crystal	space group	case	theory	remark	result
Zn4Te3S (331) surface	P-43m	-	ML-DFT-r2SCAN	-	E_surf 0.42 J/m^2
Tl2RaO4	P2_1/c	Ra/Tl site exchange, charge: 0	ML-DFT-r2SCAN	-	formation energy of a pair of neighbouring anti-site defects 1.53 eV
CdBeTe2	P41212	-	ML-HSE06 with spin-orbit coupling where it matters, averaged at 300 K, over all directions	-	⟨m_h*⟩ (HSE06) 0.57 m_e
a-Si21.7B7.8P4.4O66.1	-	-	ML-DFT-r2SCAN	a learned potential made the glass	static relative permittivity 3.82
PdRb6Ge4Cl24	P2	-	ML-DD-r2SCANH with spin-orbit coupling	-	estimated energy band gap 4.68 eV
BaSrTe4	P4/nbm	at 300 K	ML-r2SCAN+rVV10	-	k_L (no isotope scattering) 1.50 W/(m K)
AlCs2OHF5	P2_1/c	-	ML-r2SCAN+rVV10	-	estimated energy band gap 5.58 eV
VY3B7	Cmcm	V/Y site exchange, charge: 0	ML-DFT-r2SCAN	-	formation energy of a pair of neighbouring anti-site defects 3.60 eV